# Estimates from a network trained on simulations for materials that may not exist (not calculations)

Al5Zn6Ga2Pd5 [#156]
functional: ML-r²SCAN
ρ(300 K): 11.0 μΩ-cm